Output of a DFT surrogate for possibly hypothetical materials (not calculations).

Q: What does ML-r2SCAN shifted to the HSE06 gap give for Ca7H12Br2 (P-6)?
A: The Abbe number is 23.8.

Q: What does ML-r2SCAN+U+rVV10 shifted to the HSE06 gap give for AgLiB2Br8 (P-42m)?
A: The Abbe number is 36.3.

Task: estimate the ML-r2SCAN shifted to the HSE06 gap result for lutetium zirconium oxide (Lu2ZrO5) (P21/c).
Answer: Abbe number 43.5

Q: What does ML-r2SCAN+U shifted to the HSE06 gap give for Na2LiVCl6 (R3)?
A: The Abbe number is 26.0.

Q: What does ML-r2SCAN shifted to the HSE06 gap give for Li4NBr (R-3m)?
A: The Abbe number is 13.3.

Q: What does ML-r2SCAN+rVV10 shifted to the HSE06 gap give for ZrTlSnGeBr9 (P1)?
A: The Abbe number is 9.6.

Q: What does ML-r2SCAN shifted to the HSE06 gap give for Cs2BaSiO4 (C2/m)?
A: The Abbe number is 47.2.

Q: What does ML-r2SCAN+rVV10 shifted to the HSE06 gap give for potassium indium chloride (KInCl3) (R3)?
A: The Abbe number is 16.6.

Task: estimate the ML-r2SCAN+rVV10 shifted to the HSE06 gap result for C10H10BBr3TlF4N2S2 (P-1).
Answer: Abbe number 10.7

Q: What does ML-r2SCAN shifted to the HSE06 gap give for Pr3AsO6 (Cmc21)?
A: The Abbe number is 30.3.

Task: estimate the ML-r2SCAN+rVV10 shifted to the HSE06 gap result for Si18H42O2RuP2 (P-1).
Answer: Abbe number 20.8

Task: estimate the ML-r2SCAN+U shifted to the HSE06 gap result for Cu2MgSiO5 (C2/m).
Answer: Abbe number 23.8

Task: estimate the ML-r2SCAN shifted to the HSE06 gap result for Mg3(BiO3)(OH)2F (Pm).
Answer: Abbe number 31.1

Q: What does ML-r2SCAN shifted to the HSE06 gap give for Rb2Sb4O11 (I41/amd)?
A: The Abbe number is 35.5.

Task: estimate the ML-r2SCAN+rVV10 shifted to the HSE06 gap result for LaSeBr (P4/nmm).
Answer: Abbe number 12.4

Task: estimate the ML-r2SCAN shifted to the HSE06 gap result for K2Al2O3F2 (C2/m).
Answer: Abbe number 75

Q: What does ML-r2SCAN shifted to the HSE06 gap give for Cs2LiFeCu2C4N6 (P21/c)?
A: The Abbe number is 9.2.

Task: estimate the ML-r2SCAN+rVV10 shifted to the HSE06 gap result for C9H12Se2O6 (P1).
Answer: Abbe number 26.8

Q: What does ML-r2SCAN+rVV10 shifted to the HSE06 gap give for Gd(NH3)F3 (Aem2)?
A: The Abbe number is 94.

Task: estimate the ML-r2SCAN shifted to the HSE06 gap result for Mg5V3O12Cl (P63/m).
Answer: Abbe number 28.3

Task: estimate the ML-r2SCAN+rVV10 shifted to the HSE06 gap result for calcium lead bismuth oxide (Ca15PbBi32O64) (C2/m).
Answer: Abbe number 15.9

Q: What does ML-r2SCAN shifted to the HSE06 gap with spin–orbit coupling give for Rb3EuSb2O6 (P-3m1)?
A: The Abbe number is 14.4.

Q: What does ML-r2SCAN shifted to the HSE06 gap give for UTe7O24 (Cmme)?
A: The Abbe number is 20.7.

Q: What does ML-r2SCAN+rVV10 shifted to the HSE06 gap give for C11H20N2O2 (Pc)?
A: The Abbe number is 56.4.

Q: What does ML-r2SCAN+rVV10 shifted to the HSE06 gap give for C14H14Zr (Cc)?
A: The Abbe number is 18.9.

Task: estimate the ML-r2SCAN+U shifted to the HSE06 gap result for Cs2CeCoO4 (I-4).
Answer: Abbe number 14.1

Task: estimate the ML-r2SCAN+rVV10 shifted to the HSE06 gap result for C17H16INO2 (P21).
Answer: Abbe number 20.7

Task: estimate the ML-r2SCAN+rVV10 shifted to the HSE06 gap result for InY3O4Br4 (R-3m).
Answer: Abbe number 33.8

Q: What does ML-r2SCAN shifted to the HSE06 gap give for CaSeO3 (Pnma)?
A: The Abbe number is 40.0.

Task: estimate the ML-r2SCAN+rVV10 shifted to the HSE06 gap result for Ge14H28CuPr2O12Se2 (P-1).
Answer: Abbe number 21.6

Q: What does ML-r2SCAN+rVV10 shifted to the HSE06 gap give for C32H32MnBr2O10 (P-1)?
A: The Abbe number is 26.3.

Q: What does ML-r2SCAN shifted to the HSE06 gap give for AcYTe2H2O10 (P-1)?
A: The Abbe number is 42.6.